Values estimated by a neural network for real and hypothetical materials:

ML-r2SCAN meta-GGA gives CaZnGe2O6 [C2/c] (remark: without LO-TO splitting) a top optical phonon of 849 cm-1.
ML-r²SCAN with hybrid band edges gives a film of amorphous HfO$_{1.22}$N$_{0.52}$ on gallium arsenide (remark: a learned potential made the glass; this method failed a lab check) an electron barrier of 1.41 eV.
ML-r²SCAN+rVV10 gives an Ag$_2$BaS$_2$(0001) (P$\bar{3}$m1)/ZnPdF$_6$(01$\bar{1}$2) (R$\bar{3}$) junction (remark: this method failed a lab check) a work of separation of 0.51 J/m².
ML-r²SCAN+rVV10 predicts that AlCdGa$_2$BTeSe$_6$ [Pm, No. 6] has a hole mass of 0.93 m_e.
ML-r2SCAN meta-GGA predicts that Sr4PdZnW2O12 [P4/m] has an energy of formation of -2.54 eV/atom.
ML-r²SCAN+rVV10 gives amorphous Zn80Sb12Ti8 oxide (remark: a learned potential made the glass) a formation energy of -1.76 eV/atom.
ML-HSE06 hybrid DFT predicts that the La$_3$YSe$_6$(010) surface [P2$_1$/c, No. 14] (from the bulk band edges) has an ionization energy of 6.04 eV.
ML-r2SCAN meta-GGA predicts that Sr3Sc2Ge3O12 [Ia-3d] (remark: without LO-TO splitting) has a top optical phonon of 794 cm-1.
ML-r2SCAN meta-GGA predicts that Rh$_5$SnGe [P4/mmm, No. 123] has a bulk modulus of 211 GPa.
ML-r²SCAN+rVV10 predicts that a-Mg$_{0.56}$B$_{0.28}$Zn$_{0.16}$O$_{1.14}$ (remark: a learned potential made the glass) has a formation energy of -2.62 eV/atom.
ML-r2SCAN meta-GGA gives Ba$_{12}$Pd$_5$Cu [C2/m, No. 12] an energy of formation of -0.36 eV/atom.
ML-r²SCAN, quasi-harmonic to first order predicts that Ni9Pt6Pb2O3 [C2] has a mean linear thermal expansion at 300 K by r2SCAN of 11.1 10⁻⁶/K.
ML-DD-RSH-CAM gives a vacant Ag site in AgZn$_2$GaSe$_4$ [I$\bar{4}$2m, No. 121] (remark: further charges may be stable) a transition level above valence band (0/-1) of 0.11 eV.
ML-DFT (PBEsol) predicts that MgTi$_2$Y$_4$Pt [I4/mcm, No. 140] has a bulk modulus of 63 GPa.
ML-r2SCAN meta-GGA predicts that ScHfZr$_4$Si$_4$ [P4/m, No. 83] has a shear modulus of 94 GPa.
ML-r2SCAN meta-GGA predicts that MnNi3Ga2 [P-3m1] has a plasma frequency of 5.50 eV.
ML-r²SCAN+rVV10 predicts that I-42m Cu2HgSiTe4(110) on P-3m1 TiSe2(0001) (remark: this method failed a lab check) has a work of separation of 0.29 J/m².
ML-r2SCAN meta-GGA gives the SrThTeO$_6$(2$\bar{1}$$\bar{1}$2) surface [P312, No. 149] an ionization energy of 6.13 eV.
ML-HSE06 hybrid DFT predicts that a N dopant on a U site in KLiUSe$_3$ [Cmcm, No. 63] (remark: further charges may be stable) has a transition level above valence band (0/-1) of 1.08 eV.
ML-r²SCANh gives Cu2CdGe5S12 [P3121] a static permittivity of 9.4.
ML-HSE06 hybrid DFT predicts that a Eu dopant on a Hg site in CuHgO$_2$ [Imma, No. 74] (remark: further charges may be stable) has a transition level above valence band (+1/0) of 1.48 eV.
ML-r²SCANh gives SiGeH$_2$O$_3$ [P1, No. 1] an electronic permittivity of 2.46.
ML-r²SCAN with HSE06 band edges gives Nd on Sn's site in TiSnO4 [I41md] (in the growth that favours it most) (remark: further charges may be stable) a formation energy with Fermi level in mid gap of 2.21 eV.
ML-r²SCAN+rVV10 with HSE06 band edges predicts that lead sulfide (100) (Fm$\bar{3}$m) deposited on sodium hydride (100) (Fm$\bar{3}$m) has a valence offset (film less substrate) of 1.65 eV.
ML-r2SCAN meta-GGA gives the (103) surface of DyNi2Se2 [I4/mmm] a surface energy of 0.43 J/m2.
ML-r²SCAN+rVV10 predicts that amorphous Sn22Ge43S35 (remark: a learned potential made the glass) has a formation energy of -0.12 eV/atom.
ML-r2SCAN meta-GGA predicts that NaAlPH [P6$_3$mc, No. 186] has a predicted band gap of 2.73 eV.
ML-r2SCAN meta-GGA predicts that amorphous Y55Al37Si8 oxide (remark: a learned potential made the glass) has a formation energy of -3.46 eV/atom.
ML-r2SCAN meta-GGA predicts that Nb4RhGe [I422] has a bulk modulus of 207 GPa.
ML-HSE06 hybrid DFT predicts that an As dopant on a S site in lithium indium disulfide [Pna2$_1$, No. 33] (remark: further charges may be stable) has a transition level above valence band (0/-1) of 1.77 eV.
ML-r²SCAN+rVV10 predicts that a-Hf$_{0.5}$Mg$_{0.36}$Ca$_{0.14}$O$_{1.5}$ (remark: a learned potential made the glass) has a formation energy of -3.45 eV/atom.
ML-r²SCAN+rVV10 gives Cu$_3$Au(111)/1L-PtS$_2$ a unrelaxed work of separation of 1.12 J/m².